Predictions of a model fitted to DFT for possibly hypothetical materials (not simulated directly)

According to ML-r²SCAN, tetragonal La₂AuIn (P4/mmm) has an elastic constant (C12) of 46 GPa.